Machine-learning estimates for real and hypothetical materials:

crystal; method; remark; n-type Schottky barrier height [eV]
1L-PdS2 on a Td-MoTe2 electrode; ML-r²SCAN+rVV10 with HSE06 band edges; this method failed a lab check; 0.8